{"formula": "amorphous As19Sb21Te60", "xc": "an ML model of a learned potential", "density [g/cm³]": 5.83}
{"formula": "amorphous Si77Mg19La4 oxynitride with 28% N", "xc": "an ML model of a learned potential", "density [g/cm³]": 2.83}
{"formula": "amorphous Si0.89Y0.11O1.251N0.463", "xc": "an ML model of a learned potential", "density [g/cm³]": 2.81}
{"formula": "amorphous Ge11Si11As21Se41S16", "xc": "an ML model of a learned potential", "density [g/cm³]": 3.50}
{"formula": "amorphous Y52As48 oxynitride with 13% N", "xc": "an ML model of a learned potential", "density [g/cm³]": 4.72}
{"formula": "amorphous Si87Al13 oxynitride with 38% N", "xc": "an ML model of a learned potential", "density [g/cm³]": 2.65}
{"formula": "amorphous As24Te23Se53", "xc": "an ML model of a learned potential", "density [g/cm³]": 4.65}
{"formula": "amorphous Si96La4 oxide", "xc": "an ML model of a learned potential", "density [g/cm³]": 2.33}
{"formula": "amorphous Si63Al37 oxynitride with 22% N", "xc": "an ML model of a learned potential", "density [g/cm³]": 2.63}
{"formula": "amorphous Si0.83La0.17O1.209N0.47", "xc": "an ML model of a learned potential", "density [g/cm³]": 3.30}
{"formula": "amorphous 48.5SiO2·21.2La2O3·30.3TiO2", "xc": "an ML model of a learned potential", "density [g/cm³]": 4.33}
{"formula": "amorphous As34Si5Se51S10", "xc": "an ML model of a learned potential", "density [g/cm³]": 3.86}
{"formula": "amorphous Si57Al20La11Ta12 oxide", "xc": "an ML model of a learned potential", "density [g/cm³]": 3.38}
{"formula": "amorphous S53Cr47 oxide", "xc": "an ML model of a learned potential", "density [g/cm³]": 3.29}
{"formula": "amorphous 57.5SiO2·25Al2O3·17.5TiO2", "xc": "an ML model of a learned potential", "density [g/cm³]": 2.55}
{"formula": "amorphous 61.4SiO2·20.5La2O3·18.1MgO", "xc": "an ML model of a learned potential", "density [g/cm³]": 4.02}